Estimated by a model fitted to DFT

At the ML-predicted HSE06 level, C on As's site next to La on Al's site in cubic AlAs (remark: shallow levels aren't counted) shows a location of ε(0/-1) above the valence band edge of 0.06 eV.